Machine-learning estimates, not calculations

Crystal & Symmetry & Case & Functional & Remark & (2+/+) CTL above the VBM [eV] \\
\hline
monoclinic HfO2 & P21/c & N on O's site next to Sc on Hf's site & surrogate hybrid DFT (HSE06) & shallow levels aren't counted & 1.68 \\